compound	symmetry	theory	ε(0)
V$_{2}$Lu$_{13}$Nd$_{3}$O$_{29}$	Pm	ML-r2SCAN and HSE06	17.5
Fe$_{2}$MgO$_{3}$	Pmmn	ML-PBEsol+U	15.5
PdLi$_{3}$F$_{7}$	Cm	ML-r2SCAN	5.81
SrBa$_{6}$O$_{7}$	R$\bar{3}$	ML-r2SCAN	46.4
Al$_{16}$Ni$_{7}$SrO$_{32}$	C2	ML-r2SCAN	11.4
GeMoO$_{4}$	I4$_{1}$md	ML-r2SCAN+U and HSE06	17.9
MoTiF$_{8}$	C2/m	ML-r2SCAN+U and HSE06	8.2
BeZnSe2	P63/mmc	ML-r2SCAN and r2SCAN+rVV10	9.3
Zn$_{2}$MgN$_{2}$	P$\bar{3}$m1	ML-r2SCAN	33.8
PoGa$_{4}$Se$_{4}$S	Cm	ML-r2SCANh	9.5
YBiTe2O7	Pmmn	ML-r2SCANh	22.9
Cr$_{3}$Ge$_{2}$Se$_{3}$O$_{19}$	R$\bar{3}$	ML-r2SCAN	9.0
Cu$_{6}$V$_{2}$Mg$_{4}$S$_{9}$O$_{3}$	P$\bar{1}$	ML-r2SCAN	15.3
CoSrPO$_{6}$	P6$_{3}$	ML-PBEsol+U	13.3
C$_{5}$H$_{9}$NO	P2$_{1}$/c	ML-r2SCAN	3.62
SrNb2O4	Pbcm	ML-r2SCAN	11.9